Estimates, from a fitted model

For each compound: ML-estimated volume per atom [Å³]; ML-estimated nanoindentation hardness [GPa]
Sr$_{3}$BN$_{3}$: 17.74, 4.2
BiP$_{2}$H$_{8}$SN$_{7}$O$_{2}$: 10.99, 1.3
RbLaP$_{4}$O$_{12}$: 14.17, 5.3
Cu3GeO4: 11.86, 4.4
Rb$_{2}$NaNbS$_{4}$: 29.8, 1.1
Sr3SmRu2O9: 13.56, 7.9
Rb$_{3}$Sc$_{2}$P$_{3}$S$_{12}$: 25.8, 1.9
LiSn2Pd: 18.73, 2.8